Values estimated by a neural network for real and hypothetical materials (not first-principles results).

| compound | functional | remark | valence band step from the second layer to the first layer [eV] |
|---|---|---|---|
| Ca₀.₅Sr₀.₅SnO₃/Ca₀.₅Sr₀.₅HfO₃ heterojunction, pseudomorphic on PbHf₀.₅Ge₀.₅O₃(001) | an ML model of a dielectric-dependent hybrid + spin-orbit coupling | this method failed a lab check | -0.29 |
| LaAl0.75Sc0.25O3/NaTa0.5Sb0.5O3 on Sr0.5Pb0.5Hf0.75Sn0.25O3(001) | an ML model of a dielectric-dependent hybrid + spin-orbit coupling | this method failed a lab check | 0.34 |
| KNb0.5Sb0.5O3/Sr0.5Ca0.5HfO3 on SrTiO3(001) | an ML model of a dielectric-dependent hybrid + spin-orbit coupling | this method failed a lab check | -0.20 |
| SrTi₀.₂₅Hf₀.₇₅O₃/Ba₀.₅Sr₀.₅Zr₀.₇₅Sn₀.₂₅O₃ heterojunction, pseudomorphic on LaScO₃(001) | an ML model of a dielectric-dependent hybrid + spin-orbit coupling | this method failed a lab check | 0.31 |